Neural-network predictions for materials that may not exist:

compound, symmetry, functional, remark, predicted bandgap energy [eV]
ThB2O5, P21/c, ML-GW (G0W0 from HSE06), -, 8.22
FePtCl6, C2/c, ML-HSE, -, 2.36
Ta2Sc3HfHo6N12, "Pmc2_1, #26", ML-HSE, 4f levels left out, 0.00
K3Tl3PtO8 (potassium thallium platinum oxide), "R-3m, #166", ML-HSE, -, 2.19
Ca2TeSe, P-4m2, ML-HSE06+D3, -, 3.44
RuPdSb6, C2/m, ML-HSE, -, 0.00
ordered Mg0.5Cd0.5As2, "P2_1/c, #14", ML-HSE, -, 1.18
T′-phase CuEu2O4, -, ML-DD-RSH-CAM with spin-orbit coupling, -, 3.17
Ga6SbAsSe12, "R3m, #160", ML-HSE, -, 1.29
Ga20La12O47Se, "P1, #1", ML-DD-RSH-CAM with r²SCAN's spin-orbit coupling, -, 4.59
K2Co3F8 (potassium cobalt fluoride), "C2/m, #12", ML-HSE, -, 4.78
SrSReO6, "C2, #5", ML-HSE, -, 2.53
Mg3Sb2Si3O12, "Ia-3d, #230", ML-HSE, -, 4.00
FeMoTe3 (iron molybdenum telluride), "Pbcn, #60", ML-HSE, -, 0.13
Sr3B2Se6, "C2/c, #15", ML-HSE, -, 2.76
CuZn4O5 (copper zinc oxide), "I-4, #82", ML-HSE, -, 1.95